Estimated by a model fitted to DFT

Compound & Space group & Case & Functional & Remark & Result \\
\hline
wurtzite AlN & P63mc & Be on Al's site next to Sr on Al's site & ML-predicted HSE06 & - & binding energy (positive if they attract) (Be_Al(0) + Sr_Al(0) → Be_Al–Sr_Al(0)) 1.14 eV \\
C & Fd-3m & Ag_C-Li_i & ML-estimated HSE06 & - & binding energy (positive if they attract) (Ag_C(0) + Li_i(+1) → Ag_C–Li_i(+1)) 2.42 eV \\
baddeleyite-type HfO2 & - & Ti_Hf-Co_i & estimated HSE06 & shallow levels aren't counted & transition level below conduction band (+1/0) 2.27 eV \\
monoclinic Ga2O3 & - & Li_Ga-Re_Ga & ML-predicted HSE06 & - & binding energy (positive if they attract) (between neutral defects) 5.03 eV \\
zircon-type ZrSiO4 & - & Be_Zr-Zn_Zr & ML-HSE06 & shallow levels aren't counted & transition level above valence band (0/-1) 1.05 eV \\
wurtzite ZnO & - & Ba_Zn-Sn_Zn & surrogate HSE06 & - & binding energy (positive if they attract) (Ba_Zn(0) + Sn_Zn(+2) → Ba_Zn–Sn_Zn(+2)) 0.08 eV \\
hexagonal La2O3 & - & Ti_La-H_i & ML-HSE06 & shallow levels aren't counted & transition level above valence band (0/-1) 4.17 eV \\
h-BN & - & Ni_B-Si_B & ML-estimated HSE06 & - & binding energy (positive if they attract) (Ni_B(-2) + Si_B(-1) → Ni_B–Si_B(-3)) 0.13 eV \\
rutile GeO2 & P4_2/mnm & Li_Ge-Ti_Ge & surrogate HSE06 & - & binding energy (positive if they attract) (Li_Ge(+1) + Ti_Ge(0) → Li_Ge–Ti_Ge(+1)) 0.3 eV \\
4H-SiC & P63mc & Ag on Si's site next to Au on Si's site & ML-predicted HSE06 & - & binding energy (positive if they attract) (Ag_Si(-1) + Au_Si(-1) → Ag_Si–Au_Si(-2)) 0.28 eV \\
zinc-blende ZnS & F-43m & B on Zn's site next to Li on Zn's site & estimated HSE06 & - & binding energy (positive if they attract) (B_Zn(+1) + Li_Zn(-1) → B_Zn–Li_Zn(0)) 0.57 eV \\
baddeleyite (ZrO2) & - & As_Zr-Cl_O & surrogate HSE06 & - & binding energy (positive if they attract) (As_Zr(+1) + Cl_O(+1) → As_Zr–Cl_O(+2)) 0.84 eV \\
hexagonal GaN & - & Cl_N-Hf_Ga & ML-HSE06 & - & binding energy (positive if they attract) (between neutral defects) 0.17 eV \\
zinc-blende GaP & F-43m & vacancy-mediated N diffusion on the P sublattice, q = -1 & estimated HSE06 & - & migration barrier 2.59 eV \\
Si2N2O & Cmc2_1 & Ba_Si-Cl_i & surrogate HSE06 & - & binding energy (positive if they attract) (Fermi level at the conduction band's bottom) -0.49 eV \\
diamond-cubic Ge & - & Zn_Ge-V_Ge & ML-HSE06 & - & binding energy (positive if they attract) (Fermi level at the conduction band's bottom) -0.1 eV \\
α-quartz SiO2 & - & C_Si-Be_i & ML-estimated HSE06 & shallow levels aren't counted & transition level above valence band (0/-2) 7.31 eV \\
bixbyite Sc2O3 & Ia-3 & Mn diffusing interstitially, q = +3 & ML-predicted r2SCAN & - & migration barrier 1.26 eV \\
Si-I & - & Te_Si-Cu_i & ML-estimated HSE06 & shallow levels aren't counted & transition level above valence band (+3/+2) 0.15 eV \\
GaAs & F-43m & O migration by the vacancy mechanism, zinc-blende, on As's site, paired with a vacancy of As, charge +2 & ML-estimated HSE06 & - & migration barrier 2.52 eV \\
theta-Al2O3 & - & Na_Al-Li_i & ML-estimated HSE06 & - & binding energy (positive if they attract) (Na_Al(-1) + Li_i(+1) → Na_Al–Li_i(0)) 1.03 eV \\
zinc-blende SiGe & - & B_Ge-Mg_Ge, atomically ordered alloy & ML-estimated HSE06 & shallow levels aren't counted & transition level above valence band (0/-1) 0.1 eV \\
beta-Si3N4 & P6_3/m & Mg_Si-Y_Si & ML-estimated HSE06 & - & binding energy (positive if they attract) (Mg_Si(0) + Y_Si(+1) → Mg_Si–Y_Si(+1)) 1.4 eV \\
molybdenite (MoS2) & P6_3/mmc & Nb_Mo-Cr_i & estimated HSE06 & shallow levels aren't counted & transition level below conduction band (+1/0) 0.25 eV \\